Crystal; Space group; Functional; Remark; Predicted band gap Eg [eV]
Ba2B12S2Cl2O; P31m; ML-DFT-HSE06; -; 1.60
tetragonal Br7Cs2KSr2; I4/mmm; ML-DFT-HSE06; -; 5.29
triclinic AcO5Tc; P-1; ML-DFT-HSE06; -; 2.96
hexagonal CuGeLa; P-6m2; ML-DFT-HSE06; -; 0.00
trigonal MoSeTe3W; P3m1; ML-DFT-HSE06; -; 0.63
monoclinic Li2S6Sb2; C2/m; ML-DFT-HSE06; -; 1.83
Ba4Pm7SeF33; I4/m; ML-HSE06+D3; 4f levels left out; 6.63
monoclinic CaCdS2; C2/m; ML-DFT-HSE06; -; 3.03
LiIn2(BO3)2; P-1; ML-DFT-HSE06; -; 2.29
monoclinic Bi2Mg5O2; Cc; ML-DFT-HSE06; -; 0.71
monoclinic CuTeTl; P21/m; ML-G0W0 with spin-orbit coupling; -; 0.53
triclinic GeHf3O10Te4Y4; P-1; ML-DFT-HSE06; -; 1.13
monoclinic Ge4O12ScTl2Y; Pc; ML-DFT-HSE06; -; 4.35
BaRu(SeO4)2; C2/m; ML-HSEsol; -; 2.69
cubic magnesium dichloride; Fm-3m; ML-G0W0 with spin-orbit coupling; -; 8.35
GeNbO; P-421m; ML-DFT-HSE06; -; 0.00
tetragonal Cs2CuF5; P4/mmm; ML-DFT-HSE06; -; 3.40
KNa3MoO5; P21; ML-DFT-HSE06; -; 4.52
orthorhombic MnSb2Se2Te2; P212121; ML-DFT-HSE06; -; 1.14
rhombohedral Ba6Cr3La2O18Ti; R3; ML-DFT-HSE06; -; 2.15
Fe3SbP; P3m1; ML-HSE06+D3; -; 0.00
monoclinic Cl4O2RbRe; P21/c; ML-DFT-HSE06; -; 2.85
rhombohedral AlSe2V; R-3; ML-DFT-HSE06; -; 0.24
La2Al4Sb3As2N; Pbcn; ML-DFT-HSE06; -; 0.73
monoclinic IrLiNa2O4; P2/m; ML-DFT-HSE06; -; 1.95
orthorhombic strontium sulphate; Pnma; ML-G0W0 with spin-orbit coupling; -; 9.83
trigonal Al7BiSb2Te6; P3m1; ML-DFT-HSE06; -; 1.21
monoclinic CaGaIrSn; C2/m; ML-DFT-HSE06; -; 0.00
cubic Hf15O32V; Im-3m; ML-DFT-HSE06; -; 3.15
Na2Hf2GeSO6; I212121; ML-DD-RSH-CAM with spin-orbit coupling; -; 5.61
BiSF; P63mc; ML-DFT-HSE06; -; 2.33
monoclinic Ge10S2Se4Te10W3; Cc; ML-DFT-HSE06; -; 0.82